Co7Ni7Se4S4 (P-1, triclinic), Ni_Se + Se_Ni antisite pair, charge: 0
functional: ML-r2SCAN
E_f (close antisite pair): 2.7 eV

Ag2PbCdTe3S (Cm), Pb and Cd on each other's sites, charge: 0
functional: ML-r2SCAN+rVV10
E_f (close antisite pair): 0.3 eV